* Tl₂AlSb₄O₁₂Cl (space group R3̄), (0001) facet: ML-r²SCAN+rVV10 VBM depth below vacuum 6.52 eV